## SrZr0.75Hf0.25O3/LaAlO3 heterojunction, pseudomorphic on K0.5Na0.5TaO3(001)
an ML model of a dielectric-dependent hybrid+SOC results
remark: this method failed a lab check
VBO (SrZr0.75Hf0.25O3 relative to LaAlO3): -0.50 eV

## In3NbPd17RhZn2 in P4/mmm
ML-r2SCAN meta-GGA results
plasma energy ħω_p: 3.10 eV

## a-Ta2O5-ZrO2-Bi2O3 (29.1 mol% ZrO2 and 12 mol% Bi2O3, balance Ta2O5)
ML-r2SCAN+rVV10 results
remark: a learned potential made the glass
Young's modulus (Y): 91 GPa

## orthorhombic Ag3Sn(001)/cubic K3AuO(110) interface
ML-r2SCAN+rVV10 with HSE06 band edges results
remark: this method failed a lab check
electron barrier height: 0.57 eV

## HgMgS2 in Pmn21, point defect Fe_{Mg}
ML-HSE06 hybrid DFT results
remark: further charges may be stable
E(+/0) - E_VBM: 0.86 eV

## Cd(0001) on ThO2(111) (fluorite structure)
ML-r2SCAN+rVV10 with HSE06 band edges results
electron barrier height: 2.37 eV

## Cd4O19Re6 in I23
ML-r2SCAN, quasi-harmonic to first order results
r²SCAN orientation-averaged coefficient of linear thermal expansion at room temperature: 4.4 ppm/°C

## tetragonal TaAs(103)/orthorhombic InGaN2(010) [wurtzite (10-10)] interface
ML-r2SCAN+rVV10 with HSE06 band edges results
remark: this method failed a lab check
electron barrier height: -0.12 eV